# Approximate values from a learned model for known or invented materials

| Formula | Functional | Remark | n-type SBH [eV] |
|---|---|---|---|
| hexagonal CdS(0001)A with a body-centered cubic W(111) overlayer | ML-r2SCAN+rVV10 with HSE06 band edges | this method failed a lab check | 0.1 |
| cubic GaAs(110) with a fcc Cu(110) overlayer | ML-r2SCAN+rVV10 with HSE06 band edges | this method failed a lab check | 0.8 |
| cubic NbRuSb(110) with a cubic Mo3Si(111) overlayer | ML-r2SCAN+rVV10 with HSE06 band edges | this method failed a lab check | 0.4 |
| orthorhombic Ag3PS4(010) with a hexagonal Nb3Te4(11-20) overlayer | ML-r2SCAN+rVV10 with HSE06 band edges | this method failed a lab check | 1.2 |
| I4/mmm Pt2Si(112) on I4mm Pb2ZrTiO6(110) [perovskite (100)] | ML-r2SCAN+rVV10 with HSE06 band edges | this method failed a lab check | 1.4 |
| Fm-3m NbN(100) on Fm-3m KBr(100) | ML-r2SCAN+rVV10 with HSE06 band edges | this method failed a lab check | 1.1 |
| tetragonal AgTcO4(001) with a cubic TiN(100) overlayer | ML-r2SCAN+rVV10 with HSE06 band edges | this method failed a lab check | 0.2 |
| orthorhombic AlGaN2(100) [wurtzite (11-20)] with a full-Heusler Co2FeAl(100) overlayer | ML-r2SCAN+rVV10 with HSE06 band edges | this method failed a lab check | 2.0 |
| B3 AlSb(110) with a B1 LaBi(100) overlayer | ML-r2SCAN+rVV10 with HSE06 band edges | this method failed a lab check | 0.9 |
| γ-Mg2GeO4(110) with a cubic TiC(100) overlayer | ML-r2SCAN+rVV10 with HSE06 band edges | this method failed a lab check | 1.7 |
| cubic PbS(100) with a hexagonal NiSb(10-11) overlayer | ML-r2SCAN+rVV10 with HSE06 band edges | this method failed a lab check | -0.1 |
| Lu2GeO5(20-1) [C2/c] with a TaN(10-10) [P-62m] overlayer | ML-r2SCAN+rVV10 with HSE06 band edges | this method failed a lab check | 1.3 |